Estimates for ideal, clean interfaces

| formula | functional | remark | work of separation [J/m2] |
|---|---|---|---|
| TiTc (100) (Pm-3m)/Cu$_{2}$O (111) (Pn-3m) stack | ML-r2SCAN+rVV10 | this method failed a lab check: work of separation | 3.4 |
| Fm-3m NiSi2(111) on C2/m Y2Si2O7(110) | ML-r2SCAN+rVV10 | this method failed a lab check: work of separation | 0.97 |
| AgInS$_{2}$ (110) (I-42d)/BaSnO$_{3}$ (110) (Pm-3m) stack | ML-r2SCAN+rVV10 | - | 1.44 |
| SiC (110) (F-43m)/ZrCoBi (110) (F-43m) stack | ML-r2SCAN+rVV10 | - | 3.08 |
| Sb (0001)–TiSi$_{2}$ (001) (C49 type) interface | ML-r2SCAN+rVV10 | this method has passed no lab check, and failed one on pairs that react | 0.85 |
| Ag (111) (Fm-3m)/Bi (0001) (R-3m) stack | ML-r2SCAN+rVV10 | - | 0.97 |
| Mo (100) (Im-3m)/Sm (0001) (P6$_{3}$/mmc) stack | ML-r2SCAN+rVV10 | - | 3.57 |
| Na (110) (Im-3m)/PdGa (100) (P2$_{1}$3) stack | ML-r2SCAN+rVV10 | - | 1.4 |